Estimates for ideal, clean interfaces

ML-predicted r²SCAN+rVV10 predicts that trigonal AgScSe2(0001) on top of cubic BAs(111)A has a work of separation of 0.95 J/m2.
ML-predicted r²SCAN+rVV10 gives cubic Ag(110) on top of rhombohedral CuRhO2(10-14) (remark: this method failed a lab check: work of separation) a work of separation of 1.85 J/m2.
ML-predicted r²SCAN+rVV10 predicts that cubic HfMo2(100) on top of tetragonal Zr3Ge(100) has a work of separation of 4.18 J/m2.
ML-predicted r²SCAN+rVV10 gives P4/mmm TiAl(101) on I4/mmm Gd2BiO2(101) a work of separation of 1.76 J/m2.
ML-predicted r²SCAN+rVV10 gives cubic TiN(100) on top of cubic CsF(100) (remark: this method failed a lab check: work of separation) a work of separation of 0.61 J/m2.
ML-predicted r²SCAN+rVV10 gives cubic TaIr3(100) on top of trigonal Er2O2Se(01-11) (remark: this method failed a lab check: work of separation) a work of separation of 2.08 J/m2.
ML-predicted r²SCAN+rVV10 gives cubic YZn(100) on top of hexagonal Ru(0001) a work of separation of 3.77 J/m2.
ML-predicted r²SCAN+rVV10 gives tetragonal Sn(100) on top of monoclinic Pt3Si(11-1) a work of separation of 2.37 J/m2.
ML-predicted r²SCAN+rVV10 predicts that cubic Ni(111) on top of orthorhombic NiB(010) has a work of separation of 3.91 J/m2.
ML-predicted r²SCAN+rVV10 predicts that monoclinic Ir4Si5(001) on top of orthorhombic PbZrO3(011) (remark: this method failed a lab check: work of separation) has a work of separation of 2.29 J/m2.
ML-predicted r²SCAN+rVV10 gives monoclinic MoTe2(001) on top of cubic AgI(111)B (remark: this method failed a lab check: work of separation) a work of separation of 0.23 J/m2.
ML-predicted r²SCAN+rVV10 predicts that Sr(001)/MgO(001) (remark: this method failed a lab check: a work of adhesion's change between two substrates) has a work of separation of 0.24 J/m2.
ML-predicted r²SCAN+rVV10 gives Zn(0001)/SnO2(110) (remark: this method failed a lab check: a work of adhesion's change between two substrates) a work of separation of 1.25 J/m2.
ML-predicted r²SCAN+rVV10 gives cubic NdSb(100) on top of orthorhombic K2Se3(110) (remark: this method failed a lab check: work of separation) a work of separation of 0.59 J/m2.
ML-predicted r²SCAN+rVV10 predicts that cubic Cu3Au(110) on top of cubic LaRh2(110) has a work of separation of 3.55 J/m2.
ML-predicted r²SCAN+rVV10 predicts that cubic TiN(100) on top of cubic BaF2(110) (remark: this method failed a lab check: work of separation) has a work of separation of 0.64 J/m2.
ML-predicted r²SCAN+rVV10 gives orthorhombic ZrGe(110) on top of cubic Pt(110) a work of separation of 4.84 J/m2.
ML-predicted r²SCAN+rVV10 predicts that R-3m GaGeTe(0001) on R3m Sb2TeSe2(0001) has a work of separation of 0.28 J/m2.
ML-predicted r²SCAN+rVV10 gives cubic ThRh3(100) on top of cubic CsPbF3(100) (remark: this method failed a lab check: work of separation) a work of separation of 1.45 J/m2.
ML-predicted r²SCAN+rVV10 gives cubic RuAl(100) on top of tetragonal SnO(001) (remark: this method failed a lab check: work of separation) a work of separation of 2.23 J/m2.
ML-predicted r²SCAN+rVV10 gives R-3 Mo3Te4(10-11) on Fm-3m Cs2PtCl6(100) (remark: this method failed a lab check: work of separation) a work of separation of 0.35 J/m2.
ML-predicted r²SCAN+rVV10 gives Pd(111) on SiO2(001) (α-cristobalite structure) (remark: this method failed a lab check: a work of adhesion's change between two substrates) a work of separation of 1.7 J/m2.
ML-predicted r²SCAN+rVV10 gives rhombohedral Sr2NBr(0001) on top of tetragonal PtS(100) a work of separation of 0.48 J/m2.
ML-predicted r²SCAN+rVV10 predicts that rhombohedral Bi4Se3(0001) on top of rhombohedral Y2C(0001) has a work of separation of 2.55 J/m2.
ML-predicted r²SCAN+rVV10 predicts that hexagonal Sc5Si3(0001) on top of tetragonal CdAs2(100) (remark: this method failed a lab check: work of separation) has a work of separation of 2.31 J/m2.
ML-predicted r²SCAN+rVV10 predicts that cubic Au(110) on top of monoclinic Nb2Se(001) has a work of separation of 1.43 J/m2.
ML-predicted r²SCAN+rVV10 gives cubic Mo3Ga(111) on top of orthorhombic Ca3GeO(110) (remark: this method failed a lab check: work of separation) a work of separation of 2.12 J/m2.
ML-predicted r²SCAN+rVV10 gives cubic Au(110) on top of tetragonal BaWO4(101) (remark: this method failed a lab check: work of separation) a work of separation of 0.49 J/m2.
ML-predicted r²SCAN+rVV10 gives Im-3m Ta(100) on Fd-3m C(100) (remark: this method failed a lab check: work of separation) a work of separation of 6.14 J/m2.
ML-predicted r²SCAN+rVV10 gives I4/mcm Ta2B(101) on P63/mmc Hf(10-11) a work of separation of 4.34 J/m2.
ML-predicted r²SCAN+rVV10 gives cubic YbPd(111) on top of tetragonal YB4(100) a work of separation of 3.04 J/m2.
ML-predicted r²SCAN+rVV10 predicts that tetragonal Ti5Se4(110) on top of cubic CoGa(110) has a work of separation of 1.51 J/m2.